# Surrogate-model predictions (not calculations)

Compound, Symmetry, Theory, Plasma frequency [eV]
Pt2Pd5Ni, No. 139, ML-r²SCAN, 5.6